Formula, Theory, Remark, Threshold shift [V]
"amorphous SiO2/HfO2 with a mixed-oxide dipole layer (75% Ra, 25% Ga)", ML-DFT-r2SCAN, a learned potential made the glass; this method failed a lab check; the HfO2 is largely crystalline, -0.905
"amorphous SiO2/HfO2 with a mixed-oxide dipole layer (75% W, 25% Ca)", ML-DFT-r2SCAN, a learned potential made the glass; this method failed a lab check; the HfO2 is largely crystalline, -0.373
"amorphous SiO2/HfO2 with a mixed-oxide dipole layer (75% Ti, 25% Te)", ML-DFT-r2SCAN, a learned potential made the glass; this method failed a lab check; the HfO2 is largely crystalline, -0.370
amorphous SiO2/HfO2 with an oxide layer of 75% Tm and 25% Y, ML-DFT-r2SCAN, a learned potential made the glass; this method failed a lab check; the HfO2 is largely crystalline, -0.280
"amorphous SiO2/HfO2 with a mixed-oxide dipole layer (75% B, 25% Mg)", ML-DFT-r2SCAN, a learned potential made the glass; this method failed a lab check; the HfO2 is largely crystalline, -0.269
"amorphous SiO2/HfO2 with a mixed-oxide dipole layer (75% Lu, 25% Sr)", ML-DFT-r2SCAN, a learned potential made the glass; this method failed a lab check; the HfO2 is largely crystalline, -0.497
"amorphous SiO2/HfO2 with a mixed-oxide dipole layer (75% Sc, 25% Ba)", ML-DFT-r2SCAN, a learned potential made the glass; this method failed a lab check; the HfO2 is largely crystalline, -0.560
"amorphous SiO2/HfO2 with a mixed-oxide dipole layer (75% Ga, 25% Sc)", ML-DFT-r2SCAN, a learned potential made the glass; this method failed a lab check; the HfO2 is largely crystalline, 0.048
"amorphous SiO2/HfO2 with a mixed-oxide dipole layer (50% Ba, 50% Ga)", ML-DFT-r2SCAN, a learned potential made the glass; this method failed a lab check; the HfO2 is largely crystalline, -0.747
"amorphous SiO2/HfO2 with a mixed-oxide dipole layer (50% Po, 50% Tm)", ML-DFT-r2SCAN, a learned potential made the glass; this method failed a lab check; the HfO2 is largely crystalline, -0.720
"amorphous SiO2/HfO2 with a mixed-oxide dipole layer (75% B, 25% Sn)", ML-DFT-r2SCAN, a learned potential made the glass; this method failed a lab check; the HfO2 is largely crystalline, -0.125
stack with Ga oxide between amorphous SiO2 and amorphous HfO2 at a coverage of 3.6×10¹⁴ cations/cm², ML-DFT-r2SCAN, a learned potential made the glass; this method failed a lab check; the HfO2 is largely crystalline, 0.134
"amorphous SiO2/HfO2 with a mixed-oxide dipole layer (50% Ga, 50% Y)", ML-DFT-r2SCAN, a learned potential made the glass; this method failed a lab check; the HfO2 is largely crystalline, -0.173
amorphous SiO2/HfO2 with an oxide layer of 75% Mg and 25% Th, ML-DFT-r2SCAN, a learned potential made the glass; this method failed a lab check; the HfO2 is largely crystalline, -0.344
amorphous SiO2/HfO2 with an oxide layer of 75% Cs and 25% Sr, ML-DFT-r2SCAN, a learned potential made the glass; this method failed a lab check; the HfO2 is largely crystalline, -2.056
"(Lu,La)O_x-inserted amorphous SiO2/HfO2 at a cation dose of 3.6×10¹⁴ cm⁻² (50% Lu, 50% La)", ML-DFT-r2SCAN, a learned potential made the glass; this method failed a lab check; the HfO2 is largely crystalline, -0.449
"amorphous SiO2/HfO2 with a mixed-oxide dipole layer (75% Ge, 25% Dy)", ML-DFT-r2SCAN, a learned potential made the glass; this method failed a lab check; the HfO2 is largely crystalline, -0.130
"amorphous SiO2/HfO2 with a mixed-oxide dipole layer (75% Zr, 25% Te)", ML-DFT-r2SCAN, a learned potential made the glass; this method failed a lab check; the HfO2 is largely crystalline, -0.308
"amorphous SiO2/HfO2 with a mixed-oxide dipole layer (75% B, 25% Eu)", ML-DFT-r2SCAN, a learned potential made the glass; this method failed a lab check; the HfO2 is largely crystalline, -0.270
"amorphous SiO2/HfO2 with a mixed-oxide dipole layer (75% In, 25% Ga)", ML-DFT-r2SCAN, a learned potential made the glass; this method failed a lab check; the HfO2 is largely crystalline, -0.109
"(Ba,La)O_x-inserted amorphous SiO2/HfO2 at a cation dose of 10.9×10¹⁴ cm⁻² (50% Ba, 50% La)", ML-DFT-r2SCAN, a learned potential made the glass; this method failed a lab check; the HfO2 is largely crystalline, -1.063
"amorphous SiO2/HfO2 with a mixed-oxide dipole layer (75% Al, 25% U)", ML-DFT-r2SCAN, a learned potential made the glass; this method failed a lab check; the HfO2 is largely crystalline, 0.090
amorphous SiO2/HfO2 with an oxide layer of 75% Th and 25% Y, ML-DFT-r2SCAN, a learned potential made the glass; this method failed a lab check; the HfO2 is largely crystalline, -0.381
"amorphous SiO2/HfO2 with a mixed-oxide dipole layer (50% Al, 50% Mo)", ML-DFT-r2SCAN, a learned potential made the glass; this method failed a lab check; the HfO2 is largely crystalline, 0.028